Output of a DFT surrogate for known or invented materials (not simulated directly).

With ML-r2SCAN, we obtain for Al4 Au2 Cu3 Ru1 in #71 a bulk resistivity at room temperature of 13 μΩ-cm.
Calculations on YSn2 in I41/amd with ML-r2SCAN yield a bulk resistivity at room temperature of 31 μΩ-cm.
Calculations on Fe7In in Fm-3m with ML-PBEsol yield a bulk resistivity at room temperature of 16 μΩ-cm.
Calculations on DyMgC4 in Cmmm with ML-r2SCAN yield a bulk resistivity at room temperature of 17 μΩ-cm.
Calculations on Fe1 Ni6 V2 in #12 with ML-r2SCAN yield a bulk resistivity at room temperature of 37 μΩ-cm.
With ML-PBEsol+SOC, we obtain for AuSb2Se in Pbcm a bulk resistivity at room temperature of 32 μΩ-cm.
With ML-PBEsol, we obtain for Fe4 In8 Th1 in #139 a bulk resistivity at room temperature of 52 μΩ-cm.
Calculations on Au2 Cu5 Zn4 in #12 with ML-r2SCAN yield a bulk resistivity at room temperature of 7 μΩ-cm.
With ML-PBEsol+SOC, we obtain for Fe2 Tc1 V1 W1 Zr3 in #156 a bulk resistivity at room temperature of 60 μΩ-cm.
Calculations on Fe3SnB in Pm-3m with ML-r2SCAN yield a bulk resistivity at room temperature of 55 μΩ-cm.
With ML-PBEsol, we obtain for Ge1 Nb1 Te6 in #6 a bulk resistivity at room temperature of 95 μΩ-cm.
With ML-PBEsol, we obtain for Sr8Ca2Ag in Immm a bulk resistivity at room temperature of 47 μΩ-cm.